Every entry in this file is a machine-learned estimate of what the listed functional would return, not a calculated or measured result. Some random noise has been added.

The ML-estimated HSE06 defect binding energy (pair and separate parts all uncharged, positive means bound) for the nearest-neighbour configuration of an extra B atom between lattice sites and one Pt atom in an interstitial position in bulk 2H-MoS2 is 1.0 eV.
For Na occupying one Sc site paired with interstitial O at nearest-neighbour distance in Sc2O3 (Ia-3), the ML-estimated HSE06 neutral-pair binding energy is 0.5 eV.
We report the ML-estimated HSE06 binding energy (neutral pair relative to its separate neutral parts, positive if bound) for an extra Ti atom between lattice sites and a single Cu atom replacing Al on neighbouring sites in zinc-blende AlAs as 3.1 eV.
The defect-defect binding energy that ML-estimated HSE06 assigns to an added Li atom on top of the layer and a single O adatom on neighbouring sites in monolayer MoSe2 (remark: all defects neutral) is 1.9 eV.
At the ML-estimated HSE06 level, the pair binding strength (energy by which the neutral pair lies below its separate neutral constituents) for the 1NN complex of one O atom in an interstitial position with Hf at an interstitial site in SiC (F-43m) is 2.2 eV.
ML-estimated HSE06 puts the binding energy (energy released when two neutral defects form a neutral pair) for Co at an interstitial site directly beside one Cu atom in an interstitial position in rutile TiO2 at -0.1 eV.
What does ML-estimated HSE06 give for the binding energy (neutral pair relative to its separate neutral parts, positive if bound) of a complex of Te on the O sublattice and Ti substituting for Zr at nearest-neighbour separation in monoclinic ZrO2? about 1.57 eV.
For the neutral binding energy (referenced to the two isolated neutral defects, positive if pairing is favoured) of the Co adatom directly beside S substituting for Mo in monolayer MoTe2, ML-estimated HSE06 yields about 2.7 eV.
ML-estimated HSE06 predicts the defect-defect binding energy for S substituting for O next to H substituting for O in litharge-type SnO (remark: all defects neutral) to be 0.61 eV.
In ML-estimated HSE06, the defect-defect binding energy associated with the F_i defect immediately neighbouring the F-on-O substitution in quartz-type GeO2 (remark: all defects neutral) is about 4.01 eV.
With exchange and correlation described by ML-estimated HSE06, the neutral binding energy (referenced to the two isolated neutral defects, positive if pairing is favoured) for a single vanadium atom replacing Al with substitutional Br on the O site as its nearest neighbour in LaAlO3 is about -0.36 eV.
The table lists the ML-estimated HSE06 pairwise binding energy for a complex of one Mg atom in place of a host Mo atom and the Ni_Mo substitutional defect at nearest-neighbour separation in monolayer MoS2 (remark: all defects neutral) as about 1.3 eV.
In ML-estimated HSE06, the pair binding energy (neutral charge states, negative if unbound) associated with one Ti atom in an interstitial position immediately neighbouring one Te atom in place of a host N atom in wurtzite AlN is about -0.2 eV.
Going by ML-estimated HSE06, the pair binding energy for Si substituting for O in the first coordination shell of an interstitial Co atom in α-Al2O3 (remark: all defects neutral) should be 5.4 eV.
Question: For the Be-on-B substitution and a single S atom replacing N in adjacent positions in the cubic BN lattice (remark: all defects neutral), what is the defect-defect binding energy in ML-estimated HSE06? Answer: 5.35 eV.
The pairing energy (isolated neutral defects minus neutral pair, positive if bound) that ML-estimated HSE06 assigns to α-Al2O3 with a single S interstitial sitting right next to In substituting for Al is 1.6 eV.
